# Surrogate-model predictions for real and hypothetical materials (not calculations)

When a neutral vacant Ga site (Va$_\text{Ga}$) in Ga$_{4}$Au$_{6}$TaHf$_{5}$Sb$_{2}$ (space group #111) (in the gallium-rich limit) is calculated with ML-DFT (r2SCAN), the defect formation energy is 2.78 eV.
When Ni substituting for Zn (Ni$_\text{Zn}$) in Zn$_{2}$MgS$_{3}$ (space group #44) is calculated with ML-r2SCAN with HSE06 band edges (remark: further charges may be stable), the transition level above valence band (0/-1) is 2.63 eV.
We ran ML-hybrid DFT (HSE06) on Mg substituting for In (Mg$_\text{In}$) in InCdSbTe (space group #160) (remark: further charges may be stable) and found that its transition level above valence band (0/-1) is 0.01 eV.
We ran ML-r2SCAN+rVV10 with HSE06 band edges on a vacant Na site (Va$_\text{Na}$) in SnScNaN$_{2}$ (space group #186) (remark: further charges may be stable) and found that its transition level above valence band (0/-1) is 0.04 eV.
We ran ML-DFT (r2SCAN) on the (01-12) surface of KCa2AtO6 (space group R3) and found that its ionization energy is 4.83 eV.
When the hexagonal MoSe₂(0001)/hexagonal BaNiO₃(101̄0) interface is calculated with ML-r2SCAN+rVV10 with HSE06 band edges, the valence offset (film less substrate) is 0.53 eV.
We ran ML-DFT (r2SCAN) on a-SiScAlON (25.2 at.% Si, 11.6 at.% Sc, 1.9 at.% Al, 42.3 at.% O and 19 at.% N) (remark: a learned potential made the glass) and found that its predicted gap with tail states is 3.19 eV.
When MoVTi$_{2}$N$_{4}$ (space group #47) is calculated with ML-r2SCAN, quasi-harmonic to first order, the mean linear thermal expansion at 300 K by r2SCAN is 6.8 10⁻⁶/K.
We ran ML-DFT (r2SCAN) on AlGaCo (space group P-6m2) and found that its predicted band gap is 0.00 eV.
We ran ML-DFT (r2SCAN) on Al$_{4}$TiSc$_{2}$O (space group #166) and found that its shear modulus is 72 GPa.
When 1L-MoSi$_{2}$N$_{4}$ on a TaS$_{2}$ electrode is calculated with ML-r2SCAN+rVV10 with HSE06 band edges (remark: this method failed a lab check), the electron barrier is 1.99 eV.
When the (101) surface of KInOS (space group I212121) is calculated with ML-DFT (r2SCAN), the ionization energy is 4.60 eV.
When Zn$_{5}$Sm (space group #191) is calculated with ML-DFT (r2SCAN), the mean linear thermal expansion at 300 K is 17.5 ppm/K.
When Na vacancy migration in HgNaSI (space group #51) (ion charge: 1, path: the easiest) is calculated with ML-r2SCAN+rVV10 on a learned potential's paths, the migration barrier is 0.33 eV.
When the amorphous SiO$_{2}$/HfO$_{2}$ interface modified by an oxide layer of 50 at.% In and 50 at.% Y on a cation basis is calculated with ML-DFT (r2SCAN) (remark: a learned potential made the glass; this method failed a lab check; the HfO2 is largely crystalline), the threshold shift is -0.263 V.
When Au$_{6}$Zn$_{3}$Al$_{12}$NbTa$_{2}$La$_{6}$ (space group #115) is calculated with ML-DFT (r2SCAN), the plasma frequency is 2.47 eV.